Estimated by a model fitted to DFT

Task: estimate the surrogate r²SCAN+rVV10 result for BaNb4O6(100)/Nd2O2Se(01-11) (remark: this method failed a lab check: work of separation).
Answer: interface separation energy 1.58 J m⁻²

Task: estimate the surrogate r²SCAN+rVV10 result for Al(001) bonded to TiO2(100) (rutile type) (remark: this method failed a lab check: a work of adhesion's change between two substrates).
Answer: work of interfacial separation per unit area 1.19 J m⁻²

Task: estimate the surrogate r²SCAN+rVV10 result for La(111) on WC-ended W2C(110) (ζ-Fe2N structure) (remark: this method has passed no lab check, and failed one on pairs that react).
Answer: work of interfacial separation per unit area 3.61 J m⁻²

Q: What does surrogate r²SCAN+rVV10 give for TbMg(111)/SrSe(100) (remark: this method failed a lab check: work of separation)?
A: The interface separation energy is 0.92 J m⁻².

Q: What does surrogate r²SCAN+rVV10 give for YNiSb(110)/SrBi2O4(100)?
A: The interface separation energy is 1.04 J m⁻².

Q: What does surrogate r²SCAN+rVV10 give for W5Si3(110)/Cu2GeTe3(121)?
A: The interface separation energy is 2.42 J m⁻².

Q: What does surrogate r²SCAN+rVV10 give for Cu(111) on Mo2B(101) (CuAl2 structure) (remark: this method has passed no lab check, and failed one on pairs that react)?
A: The work of interfacial separation per unit area is 3.6 J m⁻².

Q: What does surrogate r²SCAN+rVV10 give for SrGa4(103)/TmAu(111)?
A: The interface separation energy is 2.09 J m⁻².

Task: estimate the surrogate r²SCAN+rVV10 result for RuAl(110) bonded to fluorite-type NiSi2(110) (remark: this method has passed no lab check, and failed one on pairs that react).
Answer: work of interfacial separation per unit area 4.12 J m⁻²

Q: What does surrogate r²SCAN+rVV10 give for Ni3Ge(110)/Pb(111)?
A: The interface separation energy is 2.77 J m⁻².

Task: estimate the surrogate r²SCAN+rVV10 result for CaO2(001)/SrZnO2(101).
Answer: interface separation energy 0.95 J m⁻²

Q: What does surrogate r²SCAN+rVV10 give for Ru(10-10)/RbPrSe2(0001) (remark: this method failed a lab check: work of separation)?
A: The interface separation energy is 0.62 J m⁻².

Task: estimate the surrogate r²SCAN+rVV10 result for I41/a SrZnF4(101) on Pnma SrH2(011).
Answer: interface separation energy 1.49 J m⁻²

Task: estimate the surrogate r²SCAN+rVV10 result for Ga(001)/Nb3Te(100).
Answer: interface separation energy 3.01 J m⁻²

Q: What does surrogate r²SCAN+rVV10 give for InGaO3(0001)/ZrSe2(0001)?
A: The interface separation energy is 0.22 J m⁻².

Task: estimate the surrogate r²SCAN+rVV10 result for Ag(001) on SrO(110) (rock salt structure) (remark: this method failed a lab check: a work of adhesion's change between two substrates).
Answer: work of interfacial separation per unit area 0.99 J m⁻²

Q: What does surrogate r²SCAN+rVV10 give for P63/mmc Cr2AlC(0001) on P42/mnm GeO2(100) (remark: this method failed a lab check: work of separation)?
A: The interface separation energy is 3.17 J m⁻².

Q: What does surrogate r²SCAN+rVV10 give for Fd-3m LaNi2(111) on Cmcm ZrSi(010)?
A: The interface separation energy is 2.36 J m⁻².

Task: estimate the surrogate r²SCAN+rVV10 result for GdSb(100)/Hf2S(10-10).
Answer: interface separation energy 2.05 J m⁻²

Q: What does surrogate r²SCAN+rVV10 give for LaMg3(110)/YRh2(110)?
A: The interface separation energy is 3.13 J m⁻².

Q: What does surrogate r²SCAN+rVV10 give for Ti9Se2(010)/cubic TaN(100)?
A: The interface separation energy is 2.36 J m⁻².

Task: estimate the surrogate r²SCAN+rVV10 result for PdTe(10-11)/Te2O5(10-1) (remark: this method failed a lab check: work of separation).
Answer: interface separation energy 0.55 J m⁻²

Q: What does surrogate r²SCAN+rVV10 give for BaPd(111)/SnO(001) (remark: this method failed a lab check: work of separation)?
A: The interface separation energy is 0.76 J m⁻².

Task: estimate the surrogate r²SCAN+rVV10 result for V2AlC(0001)/Mg2NF(001) (remark: this method failed a lab check: work of separation).
Answer: interface separation energy 1.79 J m⁻²